Estimated by a model fitted to DFT

| Formula | Space group | System | Functional | Remark | Result |
|---|---|---|---|---|---|
| Cu2O | Pn-3m | interstitial Ti diffusion, cuprite, charge +2 | ML-HSE06 | - | kinetic barrier to long-range diffusion 0.48 eV |
| w-AlN | - | Mn_i interstitial beside Sn at an Al site | estimated HSE06 | - | stabilization energy of the pair in Sn_Al(-1) + Mn_i(-1) → Sn_Al–Mn_i(-2) 0.8 eV |
| 4H-SiC | - | Ag_C substitution next to Ti on the Si site | estimated HSE06 | - | pair binding energy at total charge +1 1.07 eV |
| α-quartz SiO2 | - | Ba at a site normally held by Si directly beside the C-on-Si substitution | ML-estimated HSE06 | shallow levels aren't counted | ε(+2/+1) − E_V 0.61 eV |